Estimates from a network trained on simulations for known or invented materials (not calculations).

Compound	Theory	Remark	Electron barrier [eV]
Si (111)–TiB interface	ML-r2SCAN with HSE06 band edges	this method failed a lab check	0.39
Ag3Sn on Si(110), with segregated Sc	ML-r2SCAN with HSE06 band edges	this method failed a lab check	0.46